antiferroelectric PbZrO3 (100) on a trigonal HfSe2 (0001) substrate | ML-r2SCAN+rVV10 with HSE06 band edges | valence offset (film less substrate) 0.03 eV
Fm-3m PbTe(100) on Fm-3m CeO2(110), fit 2 | ML-r2SCAN+rVV10 with HSE06 band edges | valence offset (film less substrate) 2.53 eV
anti-K2NiF4-type Ca4P2O (101) on a tetragonal AgInSe2 (101) substrate | ML-r2SCAN+rVV10 with HSE06 band edges | valence offset (film less substrate) 0.38 eV
cubic ZnS (110) on a tetragonal CuAlSe2 (103) substrate | ML-r2SCAN+rVV10 with HSE06 band edges | valence offset (film less substrate) -1.11 eV
orthorhombic Cu2ZnSiS4 (010) on a tetragonal K2HgO2 (001) substrate | ML-r2SCAN+rVV10 with HSE06 band edges | valence offset (film less substrate) -1.30 eV
SiO2 (100) [P4_12_12] on a trigonal SiO2 (10-10) substrate | ML-r2SCAN+rVV10 with HSE06 band edges | valence offset (film less substrate) 0.30 eV
TiO2 (110) [P4_2/mnm] on an inverse perovskite K3AuO (100) substrate, coincidence cell 2 | ML-r2SCAN+rVV10 with HSE06 band edges | valence offset (film less substrate) -2.45 eV
Fm-3m SrO(100) on I-42d AgInSe2(103) | ML-r2SCAN+rVV10 with HSE06 band edges | valence offset (film less substrate) -0.92 eV
B1 KF (100) on a cubic Si (111) substrate, coincidence cell 2 | ML-r2SCAN+rVV10 with HSE06 band edges | valence offset (film less substrate) -5.04 eV
hexagonal AlN (10-10) on a cubic Y2O3 (110) substrate | ML-r2SCAN+rVV10 with HSE06 band edges | valence offset (film less substrate) 1.21 eV
P63/mmc TlInS2(0001) on P213 RuSi(100) | ML-r2SCAN+rVV10 with HSE06 band edges | valence offset (film less substrate) -0.23 eV
cubic Li2S (111) on an orthorhombic CaH2 (001) substrate | ML-r2SCAN+rVV10 with HSE06 band edges | valence offset (film less substrate) -0.19 eV
Pbam Bi2Al4O9(010) on C2/c Lu2SiO5(11-1) | ML-r2SCAN+rVV10 with HSE06 band edges | valence offset (film less substrate) 0.38 eV
cubic AlP (110) on a cubic antiperovskite Ca3PN (110) substrate | ML-r2SCAN+rVV10 with HSE06 band edges | valence offset (film less substrate) -1.65 eV
rhombohedral Fe2O3 (10-11) on an orthorhombic Ca2Si (011) substrate, coincidence cell 2 | ML-r2SCAN+rVV10 with HSE06 band edges | valence offset (film less substrate) -2.40 eV
monoclinic Bi2Se3O10 (100) on a tetragonal GeO2 (100) substrate | ML-r2SCAN+rVV10 with HSE06 band edges | valence offset (film less substrate) 0.16 eV
tetragonal InGaP2 (100) [zincblende (110)] on a rhombohedral LaAlO3 (01-12) substrate | ML-r2SCAN+rVV10 with HSE06 band edges | valence offset (film less substrate) 2.28 eV
rhombohedral Tl2O (0001) on a cubic InP (110) substrate | ML-r2SCAN+rVV10 with HSE06 band edges | valence offset (film less substrate) 0.07 eV
cubic CsAu (110) on an inverse perovskite K3AuO (110) substrate | ML-r2SCAN+rVV10 with HSE06 band edges | valence offset (film less substrate) 0.07 eV
rhombohedral NaHoS2 (10-14) on a cubic SnF3 (100) substrate | ML-r2SCAN+rVV10 with HSE06 band edges (remark: 4f levels left out) | valence offset (film less substrate) 1.56 eV
I-42d CuAlSe2(110) on Fm-3m CaF2(111) | ML-r2SCAN+rVV10 with HSE06 band edges | valence offset (film less substrate) 5.32 eV
Fm-3m CdO(100) on 4H SiC(0001)B, fit 4 | ML-r2SCAN+rVV10 with HSE06 band edges | valence offset (film less substrate) -1.17 eV
tetragonal Cu2WS4 (001) on a cubic Si (110) substrate | ML-r2SCAN+rVV10 with HSE06 band edges | valence offset (film less substrate) -0.85 eV
Fd-3m Lu2Sn2O7(110) on Fm-3m Rb2PtCl6(110) | ML-r2SCAN+rVV10 with HSE06 band edges | valence offset (film less substrate) 0.70 eV